Approximate values from a learned model for known or invented materials.

## ZnU2O6 (Cmcm)
ML-r²SCAN results
α_V/3 at room temperature: 5.7 ppm/K